Note: every value here is a machine-learned estimate of the named method's result; none was calculated or measured. Some random noise has been added.

[estimated DFT-r2SCAN] The segregation energy (dopant energy at the best interface site minus that inside the semiconductor) for tantalum at an interstitial site at an interface site in the CuGa2/Si (111) stack (remark: an idealized interface) is -1.81 eV.
With estimated DFT-r2SCAN, the segregation energy per dopant atom for vanadium at an interstitial site where amorphous Zr0.8Sc0.2O1.9 meets Ge (100) (remark: an idealized interface; a learned potential made the glass) is -2.58 eV.
The estimated DFT-r2SCAN bulk-to-interface segregation energy for arsenic on a host lattice site at the interface between WGe2 and Si (111) (remark: an idealized interface) is about -0.99 eV.
If you need the segregation energy (minimum dopant energy over interface sites minus its energy within the semiconductor) for interstitial chlorine at the interface between Hf3Si2 (U3Si2 type) and Si (100) (remark: an idealized interface), estimated DFT-r2SCAN gives about -3.03 eV.
Our estimated DFT-r2SCAN estimate of the interface segregation energy (lowest-energy interface site minus semiconductor bulk site) for an interstitial cobalt atom located at the Si (110)/Sc3In boundary (remark: an idealized interface) is -2.05 eV.
This section concerns interstitial cobalt sitting between the Fe (bcc) film and the Ge (110) surface (remark: an idealized interface), whose bulk-to-interface segregation energy in estimated DFT-r2SCAN is -2.08 eV.
For interstitial titanium at an interface site in the Co/Si (100) stack (remark: an idealized interface), the dopant segregation energy (positive if the dopant prefers the semiconductor interior to every interface site) expected from estimated DFT-r2SCAN is -1.2 eV.
Estimated interfacial segregation energy (energy at the preferred interface site, taking the semiconductor interior as zero) for a single phosphorus atom replacing Si at the plane of contact between Rh2Ge and Si (100) (remark: an idealized interface) (estimated DFT-r2SCAN): -1.4 eV.
The estimated DFT-r2SCAN result for the segregation energy (best interface site versus semiconductor bulk, negative values favour pile-up) of the tellurium-on-Si substitution at the interface between amorphous Mg0.8Al0.2O1.1 and Si (100) (remark: an idealized interface; a learned potential made the glass) is -0.3 eV.
The table lists the estimated DFT-r2SCAN solute segregation energy (energy with the dopant at its preferred interface site less that with it in the semiconductor) for aluminum occupying one Ge site at the Yb/Ge (110) interface (remark: an idealized interface) as about -0.8 eV.
The estimated DFT-r2SCAN result for the interface segregation energy (lowest-energy interface site minus semiconductor bulk site) of a single arsenic atom replacing Si at the Ga (α-gallium)/Si (110) interface (remark: an idealized interface) is -1.1 eV.
Note on substitutional arsenic on the Si site at the junction of YH2 and Si (100) (remark: an idealized interface): dopant segregation energy (best interface site relative to the semiconductor interior, negative if the interface is preferred) with estimated DFT-r2SCAN is -1.05 eV.
For an extra silver atom between lattice sites at the boundary between SiGe (100) and a film of Pd2Ge (Fe2P type) (remark: an idealized interface), we find the estimated DFT-r2SCAN bulk-to-interface transfer energy (dopant energy at the best interface site minus that in the semiconductor) to be -2.3 eV.
If estimated DFT-r2SCAN is used for the Mo_i defect at an interface site in the Gd/SiGe (100) stack (remark: an idealized interface), the resulting bulk-to-interface segregation energy is about -4.57 eV.
According to estimated DFT-r2SCAN, the minimum segregation energy (interface minus semiconductor interior, at the most favourable site) for an interstitial chromium atom in the interfacial region of V2C/Si (100) (remark: an idealized interface) equals -2.4 eV.
